orthorhombic AlRuY (space group Pnma) / ML-r2SCAN meta-GGA (remark: probably metallic, and in good metals electrons carry most of the heat) / minimum lattice thermal conductivity: 0.776 W/(m K)
tetragonal CaCrPd (space group P4_2/mmc) / ML-r2SCAN+rVV10 (remark: probably metallic, and in good metals electrons carry most of the heat) / minimum lattice thermal conductivity: 0.694 W/(m K)
Pr2HfMgZrSc (space group I4/mmm) / ML-r2SCAN meta-GGA (remark: probably metallic, and in good metals electrons carry most of the heat) / minimum lattice thermal conductivity: 0.470 W/(m K)
orthorhombic BiMg2Ba2 (space group Immm) / ML-r2SCAN+rVV10 (remark: probably metallic, and in good metals electrons carry most of the heat) / minimum lattice thermal conductivity: 0.319 W/(m K)
Ca2Au3Al (space group Pmm2) / ML-r2SCAN meta-GGA (remark: probably metallic, and in good metals electrons carry most of the heat) / minimum lattice thermal conductivity: 0.452 W/(m K)
Na5Pr5Te6Se4 (space group P-1) / ML-r2SCAN+rVV10 / minimum lattice thermal conductivity: 0.428 W/(m K)
rhombohedral NbSr3Ge3B6O20 (space group R-3) / ML-r2SCAN meta-GGA / minimum lattice thermal conductivity: 1.54 W/(m K)
orthorhombic Hf4La3 (space group Immm) / ML-r2SCAN meta-GGA (remark: probably metallic, and in good metals electrons carry most of the heat) / minimum lattice thermal conductivity: 0.391 W/(m K)
tetragonal CaZr2AlGe4Mo3 (space group P-4m2) / ML-r2SCAN meta-GGA (remark: probably metallic, and in good metals electrons carry most of the heat) / minimum lattice thermal conductivity: 1.03 W/(m K)
cubic GaAuPtMn (space group F-43m) / ML-r2SCAN meta-GGA (remark: probably metallic, and in good metals electrons carry most of the heat) / minimum lattice thermal conductivity: 0.511 W/(m K)
trigonal Ti5Mn3InGe2Pt2C4 (space group P3m1) / ML-r2SCAN meta-GGA (remark: probably metallic, and in good metals electrons carry most of the heat) / minimum lattice thermal conductivity: 1.24 W/(m K)
YLu3Cr2(PO4)6 (space group P1) / ML-r2SCAN+U / minimum lattice thermal conductivity: 1.20 W/(m K)